Surrogate-model predictions

| compound | functional | remark | work of separation [J/m²] |
|---|---|---|---|
| hexagonal BaAgP (10-10)/high-temperature BaGeO3 (001) interface | ML-r2SCAN+rVV10 | - | 0.57 |
| body-centered cubic Mo (110)/hexagonal Nb5N6 (0001) interface | ML-r2SCAN+rVV10 | - | 2.34 |
| tetragonal BaTiO3 (110)/1:2 ordered perovskite Ba3MgNb2O9 (11-20) interface | ML-r2SCAN+rVV10 | - | 1.95 |
| perovskite Ti3AlN (100)/A15 Nb3Te (100) interface | ML-r2SCAN+rVV10 | - | 3.15 |
| tetragonal CuAlSe2 (101)/tetragonal BaTiO3 (110) interface | ML-r2SCAN+rVV10 | - | 1.25 |
| hexagonal CdSe (0001)A/cubic SrCl2 (111) interface | ML-r2SCAN+rVV10 | - | 0.56 |
| inverse perovskite Ti3InN (111)/face-centered cubic Ag (111) interface | ML-r2SCAN+rVV10 | - | 2.78 |
| tetragonal SrNb4O6 (001)/hexagonal Mo2GaC (10-12) interface | ML-r2SCAN+rVV10 | - | 1.67 |
| cubic YPt3 (100)/tetragonal ZnSnAs2 (110) interface | ML-r2SCAN+rVV10 | this method failed a lab check: work of separation | 2.67 |
| trigonal Co2AlSi2 (0001)/α-Ti3SiC2 (0001) interface | ML-r2SCAN+rVV10 | - | 4.33 |
| CsCl-type HoRh (100)/cubic KMgF3 (110) interface | ML-r2SCAN+rVV10 | this method failed a lab check: work of separation | 0.95 |
| cubic Ir (111)/tetragonal Ba2PbO4 (110) interface | ML-r2SCAN+rVV10 | this method failed a lab check: work of separation | 1.99 |
| cubic PtP2 (100)/cubic CsCl (100) interface | ML-r2SCAN+rVV10 | - | 0.61 |
| hexagonal TiSe (10-10)/tetragonal AlGaAs2 (100) [zincblende (110)] interface | ML-r2SCAN+rVV10 | this method failed a lab check: work of separation | 0.54 |
| Cmcm LaRh(010) on Fd-3m ZnCr2O4(110) | ML-r2SCAN+rVV10 | this method failed a lab check: work of separation | 2.11 |
| tetragonal NbP (101)/orthorhombic Sr2Sn (001) interface | ML-r2SCAN+rVV10 | this method failed a lab check: work of separation | 1.73 |